Machine-learning estimates, not calculations

crystal	space group	case	method	remark	result
HfO2	Pca21	O on Hf's site next to Sn on Hf's site	ML-estimated HSE06	shallow levels aren't counted	+1/0 level relative to the VBM 1.4 eV
theta-Al2O3	-	germanium replacing an aluminum atom next to a W_Al substitution	estimated HSE06	shallow levels aren't counted	thermodynamic charge transition level (+1/0) from the valence band 4.96 eV
zinc-blende SiGe	F-43m	In on Ge's site next to interstitial Ni, an ordered alloy	ML-estimated HSE06	shallow levels aren't counted	+1/0 thermodynamic level (from VBM) 0.08 eV
fluorite CeO2	-	first-neighbour pair formed by a single Na atom replacing Ce and the Sn_Ce substitutional defect	surrogate HSE06	shallow levels aren't counted	+1/0 ionization level above the VBM 0.78 eV
wurtzite AlN	-	As atom occupying a N site next to a N_i interstitial	ML-predicted HSE06	shallow levels aren't counted	energy of the +3/+2 transition above the valence band top 0.95 eV
α-quartz SiO2	-	extra H atom between lattice sites and the O monovacancy side by side	ML-predicted HSE06	shallow levels aren't counted	transition level for 0/-1 relative to the VBM 5.58 eV
zincite (ZnO)	-	Cu_Zn-Ge_Zn pair	surrogate HSE06	shallow levels aren't counted	transition level above valence band (+2/+1) 1.89 eV
HfZrO4	Pc	one Ge atom in place of a host Zr atom and Sr at a site normally held by Zr on neighbouring sites, an ordered alloy	surrogate HSE06	shallow levels aren't counted	transition level above valence band (+1/0) 0.56 eV
β-Ga2O3	-	Zn_Ga substitutional defect and Ge substituting for Ga on neighbouring sites	estimated HSE06	shallow levels aren't counted	+1/0 thermodynamic level (from VBM) 0.61 eV
cubic AlAs	-	substitutional N on the As sublattice next to a C_i interstitial	ML-HSE06	shallow levels aren't counted	E(+1/0) − E_VBM 0.47 eV
zinc-blende GaAs	-	Cd substituting for Ga adjacent to substitutional F on the As site	ML-HSE06	shallow levels aren't counted	+1/-1 ionization level above the VBM 1.01 eV
wurtzite GaN	-	complex of Nb substituting for Ga and Mn on the Ga sublattice at nearest-neighbour separation	ML-HSE06	shallow levels aren't counted	+2/+1 charge-state transition energy above the VBM 0.71 eV
bixbyite In2O3	-	Sr at an In site beside Si on the O site	surrogate HSE06	shallow levels aren't counted	transition level above valence band (+3/+1) 2.26 eV
3C-SiC	-	B on the Si sublattice as a nearest neighbour of a single Ag atom replacing C	ML-predicted HSE06	shallow levels aren't counted	thermodynamic 0/-1 level above the valence band 1.53 eV
zinc-blende InP	-	Sr substituting for In immediately neighbouring a vacancy left by a missing In atom	ML-HSE06	shallow levels aren't counted	transition level above valence band (+1/0) 0.31 eV
β-Si3N4	-	As in place of one Si atom paired with Sc in place of one Si atom	surrogate HSE06	shallow levels aren't counted	position of the 0/-2 level above the VBM 4.01 eV
zinc-blende ZnTe	-	C on the Te sublattice with the Ag-on-Zn substitution as its nearest neighbour	surrogate HSE06	shallow levels aren't counted	E(-1/-2) − E_VBM 0.52 eV
rock-salt MgO	-	Cl_O-F_O complex	ML-predicted HSE06	shallow levels aren't counted	E(+2/0) − E_VBM 6.15 eV
zinc-blende ZnS	-	C on S's site next to Se on S's site	estimated HSE06	shallow levels aren't counted	0/-1 level, VBM-referenced 1.19 eV
silicon	-	Fe interstitial and the Zn-on-Si substitution side by side	ML-predicted HSE06	shallow levels aren't counted	0/-1 level, VBM-referenced 0.63 eV
baddeleyite (ZrO2)	-	W in place of one Zr atom next to a Cu interstitial	surrogate HSE06	shallow levels aren't counted	ε(+3/+2) above the valence band maximum 2.77 eV
diamond-cubic Ge	-	interstitial vanadium paired with a substitutional O atom	ML-HSE06	shallow levels aren't counted	E(0/1−) - E_VBM 0.56 eV
crystalline InGaZnO4, with Ga and Zn ordered in rows	-	N-on-O substitution and the Lu-on-Zn substitution on neighbouring sites	surrogate HSE06	shallow levels aren't counted	+5/+1 ionization level above the VBM 0.62 eV
zircon-type ZrSiO4	-	1NN complex of Ga substituting for Zr with Al substituting for Zr	ML-estimated HSE06	shallow levels aren't counted	ε(-1/-2) referenced to the valence band edge 1.34 eV
zinc-blende BAs	-	K atom occupying a B site paired with interstitial As	ML-estimated HSE06	shallow levels aren't counted	ε(0/-1) above the valence band maximum 0.91 eV